ML-r2SCAN predicts that the (0001) surface plane of scandium indium oxide (ScInO3) (#148) has an ionization potential of 6.2 eV.
ML-r2SCAN+rVV10 gives monolayer Bi2Te3 on Bi(0001) a unrelaxed work of separation of 0.3 J/m².